Estimates, from a fitted model

Columns: ML-estimated band gap [eV]; ML-estimated bulk modulus [GPa]; ML-estimated static dielectric constant; ML-estimated Vickers hardness H_V [GPa]; ML-estimated melting temperature T_m [kelvins]
InNdSr₂Te₅: 1.40 34 17 1.9 1300
ZnGa₀.₀₁Fe₁.₉₉O₄: 1.92 170 15 9 1700
In₂HfI₆: 2.11 15 17 0.68 780
Cu₀.₆Ag₀.₄Br: 2.76 32 7.2 0.42 660
Nb2S5Ni: 0.28 65 24 4.0 1400
Rb₀.₄Li₀.₆Al₃P₆O₂₀: 8.15 65 5.9 9 1300
Ba₂La₀.₉₄Ce₀.₀₆NbS₆: 1.39 60 34 2.5 1700
Na₃V₃Bi₂O₁₂: 2.56 50 16 3.4 1100
Cd3As1.2P0.8: 0.18 59 22 1.8 1000
CdH₂C₂IN₃: 3.95 17 6.4 1.4 610
SiS0.1O1.9: 7.57 42 4.5 10 1400
Ca₂V₁.₉ZnP₀.₁O₈: 3.11 90 11 5.4 1400
Na₂Zn(GeO₃)₂: 4.35 60 7.0 4.5 1200
La₂ZrO₅: 4.97 130 21 7.6 2600
Rb10Si4Te4S17: 2.51 17 8.0 1.4 860
Pb₀.₃Ba₀.₇F₂: 6.10 54 13 1.7 1400